Estimates for ideal, clean interfaces

estimated r²SCAN+rVV10 gives tetragonal PdS(110) covered by tetragonal BAsO4(100) a work of separation of 0.25 J/m^2. estimated r²SCAN+rVV10 predicts that rhombohedral RbTbSe2(0001) covered by cubic Na3OCl(100) has a work of separation of 0.41 J/m^2. estimated r²SCAN+rVV10 gives tetragonal YB4(100) covered by hexagonal Tl(10-10) a work of separation of 1.5 J/m^2. estimated r²SCAN+rVV10 gives cubic Ca(100) covered by cubic YB12(110) a work of separation of 2.6 J/m^2. estimated r²SCAN+rVV10 predicts that orthorhombic SnS(100) covered by rhombohedral GeTe(11-20) has a work of separation of 0.41 J/m^2. estimated r²SCAN+rVV10 predicts that tetragonal BaHI(001) covered by cubic ThN(100) (remark: this method failed a lab check: work of separation) has a work of separation of 0.41 J/m^2. estimated r²SCAN+rVV10 predicts that Pnma SnS(100) on P-3m1 MgBe2N2(0001) has a work of separation of 0.38 J/m^2. estimated r²SCAN+rVV10 gives the Sr(001)/MgB2(10−11) (aluminium diboride structure) interface (remark: this method has passed no lab check, and failed one on pairs that react) a work of separation of 1.55 J/m^2. estimated r²SCAN+rVV10 gives TiO2(101) [I41/amd] covered by cubic LiZn(111) (remark: this method failed a lab check: work of separation) a work of separation of 1.25 J/m^2. estimated r²SCAN+rVV10 gives In(101) on GeO2(110) (rutile structure) (remark: this method failed a lab check: a work of adhesion's change between two substrates) a work of separation of 0.9 J/m^2. estimated r²SCAN+rVV10 gives monoclinic Hf2Te(100) covered by cubic Cu(100) a work of separation of 2.33 J/m^2. estimated r²SCAN+rVV10 predicts that orthorhombic Ir3Si4(100) covered by cubic HoS(100) has a work of separation of 1.97 J/m^2.